Surrogate-model predictions

## cubic CoAl(110) grown on cubic Pd16S7(110)
surrogate r2SCAN+rVV10 results
ideal work of separation (W_sep): 3 J/m²

## hexagonal LaCu2(10-11) grown on hexagonal BeO(10-10)
surrogate r2SCAN+rVV10 results
remark: this method failed a lab check: work of separation
ideal work of separation (W_sep): 0.9 J/m²

## hexagonal AuSn(10-10) grown on trigonal CaCd2As2(10-11)
surrogate r2SCAN+rVV10 results
remark: this method failed a lab check: work of separation
ideal work of separation (W_sep): 0.8 J/m²

## P6/mmm NbAu2(10-10) on I-42d CuGaSe2(101)
surrogate r2SCAN+rVV10 results
remark: this method failed a lab check: work of separation
ideal work of separation (W_sep): 2.3 J/m²

## Os(0001) on YF3(111) (β-YF3 structure)
surrogate r2SCAN+rVV10 results
remark: this method failed a lab check: a work of adhesion's change between two substrates
separation work: 0.7 J/m²

## Fm-3m LaMg3(110) on P63/mmc Mg(10-10)
surrogate r2SCAN+rVV10 results
ideal work of separation (W_sep): 1.5 J/m²

## TiO2(112) [I41/amd] grown on monoclinic Y2MoO6(100)
surrogate r2SCAN+rVV10 results
ideal work of separation (W_sep): 1.5 J/m²

## P63/mmc Re(10-10) on C2/m NbAs2(001)
surrogate r2SCAN+rVV10 results
ideal work of separation (W_sep): 3.9 J/m²

## Pm-3m TbMg(110) on Fd-3m Bi2Sn2O7(110)
surrogate r2SCAN+rVV10 results
remark: this method failed a lab check: work of separation
ideal work of separation (W_sep): 3.6 J/m²

## rhombohedral KLaS2(10-14) grown on tetragonal NbBO4(110)
surrogate r2SCAN+rVV10 results
ideal work of separation (W_sep): 0.5 J/m²

## orthorhombic SrSn(111) grown on orthorhombic TaNi3(001)
surrogate r2SCAN+rVV10 results
ideal work of separation (W_sep): 2.4 J/m²

## cubic Pd3Sn(100) grown on cubic Pd(100)
surrogate r2SCAN+rVV10 results
ideal work of separation (W_sep): 4.1 J/m²

## Pm-3m TbHg(100) on I4/mmm Li2CN2(101)
surrogate r2SCAN+rVV10 results
remark: this method failed a lab check: work of separation
ideal work of separation (W_sep): 0.9 J/m²

## cubic BaMoO3(110) grown on orthorhombic CsPbBr3(010)
surrogate r2SCAN+rVV10 results
remark: this method failed a lab check: work of separation
ideal work of separation (W_sep): 0.8 J/m²

## P63/mmc Pr(0001) on Fm-3m LaTe(100)
surrogate r2SCAN+rVV10 results
ideal work of separation (W_sep): 1.2 J/m²

## tetragonal HfO2(100) grown on monoclinic HfZrO4(001) [ferroelectric hafnia (100)]
surrogate r2SCAN+rVV10 results
ideal work of separation (W_sep): 2.2 J/m²

## Pm-3m PrCd(111) on P-31m SrSb2O6(11-20)
surrogate r2SCAN+rVV10 results
remark: this method failed a lab check: work of separation
ideal work of separation (W_sep): 3.4 J/m²

## Au(001) on AlF3(10−10) (rhombohedral trifluoride structure)
surrogate r2SCAN+rVV10 results
remark: this method failed a lab check: a work of adhesion's change between two substrates
separation work: 0.2 J/m²

## orthorhombic Fe3C(110) grown on monoclinic MgV2O6(001)
surrogate r2SCAN+rVV10 results
remark: this method failed a lab check: work of separation
ideal work of separation (W_sep): 1.6 J/m²

## monoclinic ZnV2O6(10-1) grown on cubic NdPdBi(110)
surrogate r2SCAN+rVV10 results
ideal work of separation (W_sep): 1.5 J/m²

## Pa-3 PtP2(110) on I-42d CuAlS2(101)
surrogate r2SCAN+rVV10 results
ideal work of separation (W_sep): 1.2 J/m²

## cubic AlP(110) grown on orthorhombic Sb2S3(100)
surrogate r2SCAN+rVV10 results
ideal work of separation (W_sep): 0.5 J/m²

## hexagonal Mo2GaC(0001) grown on hexagonal Si3N4(10-10)
surrogate r2SCAN+rVV10 results
remark: this method failed a lab check: work of separation
ideal work of separation (W_sep): 3.8 J/m²

## tetragonal Gd2BiO2(101) grown on hexagonal Ni3N(0001)
surrogate r2SCAN+rVV10 results
ideal work of separation (W_sep): 2 J/m²